Surrogate-model predictions

* bulk hexagonal BN, 1NN complex of Fe on the B sublattice with the Be interstitial: estimated HSE06 (remark: shallow levels aren't counted) +2/+1 ionization level above the VBM 0.6 eV
* 4H-silicon carbide, defect pair of an interstitial vanadium atom and a chlorine substitutional on carbon: ML-estimated HSE06 pair binding energy for Cl_C^{×} + vanadium_i^{×} → (Cl_C–vanadium_i)^{×} (positive means attraction) 1.83 eV
* crystalline InGaZnO4, with Ga and Zn ordered in rows, single Ta atom replacing Zn paired with the Sr-on-In substitution at nearest-neighbour distance: surrogate HSE06 (remark: shallow levels aren't counted) E(+2/+1) − E_VBM 2.67 eV
* silicon, Fe substituting for Si beside B replacing a Si atom: ML-HSE06 (remark: shallow levels aren't counted) distance of the 0/-1 level below the conduction band 0.36 eV
* bixbyite In2O3, B on In's site next to F on O's site: surrogate HSE06 binding energy (positive if they attract) (between neutral defects) 0.62 eV
* zinc-blende ZnTe, nearest-neighbor pair of F at a Te site and Be replacing a Zn atom: ML-HSE06 binding energy of the complex formed via Be_Zn(0) + F_Te(+1) → Be_Zn–F_Te(+1) 0.18 eV
* YOF in R-3m, +2 state of diffusing Sn interstitials, rhombohedral: estimated r2SCAN migration enthalpy 1.91 eV
* orthorhombic Si2N2O, first-neighbour pair formed by Li substituting for Si and substitutional Se on the O site: ML-HSE06 binding energy (attraction positive) for Li_Si(-2) + Se_O(0) → Li_Si–Se_O(-2) 1.96 eV